These calculated values have been blurred a little, so none is exact.

The segregation energy (from the interior of Si0.75Ge0.25) obtained with approximate r²SCAN for Be in place of Ge or Si at the interface of Si0.75Ge0.25 on Si(001) (0.84×10¹⁴ per cm²) (remark: the alloy is an ordered stand-in) is 0.10 eV.
For reference, the approximate r²SCAN segregation energy (from the interior of In0.5Ga0.5P) for Si replacing Al, Ga or In at the interface of In0.5Al0.5P grown on (001) In0.5Ga0.5P (0.78×10¹⁴ per cm²) is 0.1 eV.
Density functional theory with approximate HSE puts the segregation energy (from the interior of Si) for Si0.5Ge0.5 on (001) Si with C substitution for either Ge or Si at the interface (1.69×10¹⁴ per cm²) (remark: the alloy is an ordered stand-in) at -0.07 eV.
Entry for Si0.5Ge0.5 on (001) Si with Ga substitution for either Ge or Si at the interface (1.69×10¹⁴ per cm²) (remark: the alloy is an ordered stand-in): approximate HSE segregation energy (from the interior of Si) = about -0.36 eV.
Next is Si0.5Ge0.5 on (001) Si with S substitution for either Ge or Si at the interface (1.69×10¹⁴ per cm²) (remark: the alloy is an ordered stand-in), where approximate r²SCAN puts the segregation energy (from the interior of Si0.5Ge0.5) at about 0.0 eV.
The short answer is that the approximate r²SCAN segregation energy (from the interior of Si) for Si0.5Ge0.5 on (001) Si with P substitution for either Ge or Si at the interface (1.69×10¹⁴ per cm²) (remark: the alloy is an ordered stand-in) is about 0.0 eV.
The approximate HSE value of the segregation energy (from the interior of GaAs) for Cu as an interstitial at the interface of GaAs on Ge(001) (1.55×10¹⁴ per cm²) (remark: another sort of site lies lower) is about -0.3 eV.
In this work, the segregation energy (from the interior of In0.5Ga0.5As) for Sc replacing Al, Ga or In at the interface of In0.5Al0.5As grown on (001) In0.5Ga0.5As (0.72×10¹⁴ per cm²) at the approximate r²SCAN level is 0.00 eV.
Here the segregation energy (from the interior of In0.25Ga0.75N) for carbon occupying the nitrogen site at the boundary between the In0.25Ga0.75N layer and the underlying GaN(0001) (2.85×10¹⁴ per cm²) is given by approximate HSE as about -0.02 eV.
What does approximate r²SCAN give for the segregation energy (from the interior of AlAs) of O in place of As at the interface of AlAs on GaAs(001) (1.56×10¹⁴ per cm²) (remark: a nearly equal site gives another shift)? -0.03 eV.
The table lists the approximate r²SCAN segregation energy (from the interior of Si0.25Ge0.75) for Ge on (001)-oriented Si0.25Ge0.75 with In occupying Ge or Si lattice sites at the interface (1.59×10¹⁴ per cm²) (remark: the alloy is an ordered stand-in) as about -0.07 eV.
For Be substituting for Si at the interface between GaP and the Si(001) substrate (0.84×10¹⁴ per cm²), the segregation energy (from the interior of Si) expected from approximate r²SCAN is about -1.3 eV.
This section concerns H as an interstitial at the interface of In0.25Ga0.75N on GaN(0001) (0.95×10¹⁴ per cm²), whose segregation energy (from the interior of In0.25Ga0.75N) in approximate r²SCAN is about -0.10 eV.
With approximate HSE, the segregation energy (from the interior of GaN) for Sc in place of Al or Ga at the interface of Al0.25Ga0.75N on GaN(0001) (2.85×10¹⁴ per cm²) is 0.0 eV.
Modelling Sn replacing Al or Ga at the interface of AlN grown on GaN(0001) (2.85×10¹⁴ per cm²) with approximate r²SCAN, one finds that the segregation energy (from the interior of AlN) is -0.28 eV.
Method: approximate r²SCAN; property: segregation energy (from the interior of Si); structure: Si0.5Ge0.5 on (111) Si with S substitution for either Ge or Si at the interface (1.95×10¹⁴ per cm²) (remark: the alloy is an ordered stand-in); value: -0.03 eV.
